Predictions of a model fitted to DFT (not simulated directly):

[ML-HSE06 + SOC] CdSe/In0.25Al0.75As0.5625Sb0.4375 heterostructure, pseudomorphic on GaSb(001) (remark: this method failed a lab check): hole barrier from the first layer into the second = -0.97 eV
[ML-HSE06 + SOC] InxAl1−xP (x = 0.3125)/Ge heterostructure, pseudomorphic on InP(001) (remark: this method failed a lab check): hole barrier from the first layer into the second = -1.21 eV
[ML-HSE06 + SOC] CdS1−xSex (x = 0.625)/AlxGa1−xSb (x = 0.875) heterostructure, pseudomorphic on InP(001) (remark: this method failed a lab check): hole barrier from the first layer into the second = -1.53 eV
[ML-HSE06 + SOC] Zn0.625Mg0.375S0.5625Se0.4375/In0.1875Ga0.8125As0.3125P0.6875 on MgS0.875Se0.125(110) (remark: this method failed a lab check): hole barrier from the first layer into the second = -1.34 eV
[ML-HSE06 + SOC] In0.1875Ga0.8125As0.0625Sb0.9375/Al0.5Ga0.5As0.5Sb0.5 heterostructure, pseudomorphic on InAs(001) (remark: this method failed a lab check): hole barrier from the first layer into the second = 0.42 eV
[ML-HSE06 + SOC] Hg0.3125Cd0.3125Mg0.375Se/AlxGa1−xSb (x = 0.125) heterostructure, pseudomorphic on GaSb(001) (remark: this method failed a lab check): hole barrier from the first layer into the second = -1.37 eV
[ML-HSE06 + SOC] In0.5Al0.375Ga0.125As0.4375Sb0.5625/InAs1−xPx (x = 0.5625) heterostructure, pseudomorphic on InAs(110) (remark: this method failed a lab check): hole barrier from the first layer into the second = 0.43 eV
[ML-HSE06 + SOC] ZnS1−xSex (x = 0.625)/GaAs heterostructure, pseudomorphic on GaAs(110) (remark: this method failed a lab check): hole barrier from the first layer into the second = -1.10 eV